{"formula": "ZnS0.3125Se0.5625Te0.125/GaAs on GaAs(001)", "xc": "ML-HSE06 with spin–orbit coupling", "remark": "this method failed a lab check", "valence-band offset (ZnS0.3125Se0.5625Te0.125 minus GaAs) [eV]": -0.75}
{"formula": "ZnO/Al0.25Ga0.75N on AlN(0001)", "xc": "ML-HSE06 with spin–orbit coupling", "remark": "this method failed a lab check", "valence-band offset (ZnO minus Al0.25Ga0.75N) [eV]": 0.32}
{"formula": "AlxGa1−xP (x = 0.125)–AlxGa1−xP (x = 0.25) heterointerface, pseudomorphic on AlP(001)", "xc": "ML-HSE06 with spin–orbit coupling", "remark": "this method failed a lab check", "valence-band offset (Al0.125Ga0.875P minus Al0.25Ga0.75P) [eV]": 0.08}
{"formula": "AlAs1−xPx (x = 0.5625)–InxAl1−xP (x = 0.5) heterointerface, pseudomorphic on GaAs(001)", "xc": "ML-HSE06 with spin–orbit coupling", "remark": "this method failed a lab check", "valence-band offset (AlAs0.4375P0.5625 minus In0.5Al0.5P) [eV]": 0.04}
{"formula": "Si0.9375Ge0.0625/Al0.625Ga0.375As0.8125Sb0.1875 on Ge(110)", "xc": "ML-HSE06 with spin–orbit coupling", "remark": "this method failed a lab check", "valence-band offset (Si0.9375Ge0.0625 minus Al0.625Ga0.375As0.8125Sb0.1875) [eV]": -0.03}
{"formula": "ZnxCd1−xSe (x = 0.5)–ZnSe heterointerface, pseudomorphic on ZnSe0.75Te0.25(110)", "xc": "ML-HSE06 with spin–orbit coupling", "remark": "this method failed a lab check", "valence-band offset (Zn0.5Cd0.5Se minus ZnSe) [eV]": 0.07}
{"formula": "GaAs/Zn0.6875Mg0.3125S0.3125Se0.6875 on GaAs(110)", "xc": "ML-HSE06 with spin–orbit coupling", "remark": "this method failed a lab check", "valence-band offset (GaAs minus Zn0.6875Mg0.3125S0.3125Se0.6875) [eV]": 1.39}
{"formula": "AlxGa1−xSb (x = 0.1875)–In0.8125Al0.1875As0.875Sb0.125 heterointerface, pseudomorphic on GaSb(001)", "xc": "ML-HSE06 with spin–orbit coupling", "remark": "this method failed a lab check", "valence-band offset (Al0.1875Ga0.8125Sb minus In0.8125Al0.1875As0.875Sb0.125) [eV]": 0.45}